Q: What does ML-r2SCAN+U+rVV10 and HSE06 give for B2 Fe1 Pb2 S6 (C2/m)?
A: The static relative permittivity is 26.8.

Q: What does ML-r2SCAN meta-GGA give for Al10 As10 Ga2 Sb4 Sr3 (C2/c)?
A: The static relative permittivity is 15.6.

Q: What does ML-r2SCAN meta-GGA give for BaBi15Ti12O48 (P21/c)?
A: The static relative permittivity is 65.3.

Q: What does ML-r2SCAN meta-GGA give for Ca2Si2S5(SH)2·H2S (Fdd2)?
A: The static relative permittivity is 8.6.

Q: What does ML-r2SCAN meta-GGA give for AgCu3F7 (P-1)?
A: The static relative permittivity is 7.8.

Task: estimate the ML-r2SCAN meta-GGA result for Ge2 La1 O7 Sc1 (P2_1/c).
Answer: static relative permittivity 12.2

Task: estimate the ML-r2SCAN meta-GGA result for YLu3Sc2P6O24 (Fmm2).
Answer: static relative permittivity 9.8

Task: estimate the ML-r2SCAN and HSE06 result for Al1 C12 Gd1 N18 (P-1).
Answer: static relative permittivity 4.60